interface between Tb$_2$O$_3$ and GaP by ML-r2SCAN with hybrid band edges (remark: a learned potential made the glass; this method failed a lab check; 4f levels left out) -> CBO (Tb$_2$O$_3$ relative to GaP) 1.01 eV
amorphous La0.8B0.2O1.5 on monolayer WS2 by ML-r2SCAN with hybrid band edges (remark: a learned potential made the glass; this method failed a lab check) -> CBO (La$_{0.8}$B$_{0.2}$O$_{1.5}$ relative to WS$_2$) 3.51 eV
amorphous P0.9Al0.1O1.5 on Si by ML-r2SCAN with hybrid band edges (remark: a learned potential made the glass; this method failed a lab check) -> CBO (P$_{0.9}$Al$_{0.1}$O$_{1.5}$ relative to Si) 3.75 eV
interface between Al$_{0.7}$Y$_{0.3}$O$_{1.5}$ and Ge by ML-r2SCAN with hybrid band edges (remark: a learned potential made the glass; this method failed a lab check) -> CBO (Al$_{0.7}$Y$_{0.3}$O$_{1.5}$ relative to Ge) 2.80 eV
interface between Rh$_{0.6}$Sr$_{0.4}$O$_{0.79}$N$_{0.34}$ and 4H-SiC by ML-r2SCAN with hybrid band edges (remark: a learned potential made the glass; this method failed a lab check) -> CBO (Rh$_{0.6}$Sr$_{0.4}$O$_{0.79}$N$_{0.34}$ relative to 4H-SiC) -0.41 eV
interface between Dy$_{0.9}$Si$_{0.1}$O$_{1.13}$N$_{0.28}$ and GaSb by ML-r2SCAN with hybrid band edges (remark: a learned potential made the glass; this method failed a lab check; 4f levels left out) -> CBO (Dy$_{0.9}$Si$_{0.1}$O$_{1.13}$N$_{0.28}$ relative to GaSb) 1.92 eV
amorphous Ge0.8N0.2O2.1 on 4H-SiC by ML-r2SCAN with hybrid band edges (remark: a learned potential made the glass; this method failed a lab check) -> CBO (Ge$_{0.8}$N$_{0.2}$O$_{2.1}$ relative to 4H-SiC) 0.38 eV
interface between Si$_{0.6}$Ga$_{0.4}$O$_{1.2}$ and InGaAs$_2$ by ML-r2SCAN with hybrid band edges (remark: a learned potential made the glass; this method failed a lab check) -> CBO (Si$_{0.6}$Ga$_{0.4}$O$_{1.2}$ relative to InGaAs$_2$) 2.76 eV
amorphous Hf2Sm2O7 on 4H-SiC by ML-r2SCAN with hybrid band edges (remark: a learned potential made the glass; this method failed a lab check; 4f levels left out) -> CBO (Hf$_2$Sm$_2$O$_7$ relative to 4H-SiC) 0.39 eV
interface between Ba$_{0.7}$Si$_{0.3}$S$_{1.3}$ and GaN by ML-r2SCAN with hybrid band edges (remark: a learned potential made the glass; this method failed a lab check) -> CBO (Ba$_{0.7}$Si$_{0.3}$S$_{1.3}$ relative to GaN) 1.58 eV
interface between B$_2$Hf$_2$O$_7$ and InGaAs$_2$ by ML-r2SCAN with hybrid band edges (remark: a learned potential made the glass; this method failed a lab check) -> CBO (B$_2$Hf$_2$O$_7$ relative to InGaAs$_2$) 3.55 eV
amorphous Hf0.6Ga0.4O1.8 on In2AsP by ML-r2SCAN with hybrid band edges (remark: a learned potential made the glass; this method failed a lab check) -> CBO (Hf$_{0.6}$Ga$_{0.4}$O$_{1.8}$ relative to In$_2$AsP) 2.47 eV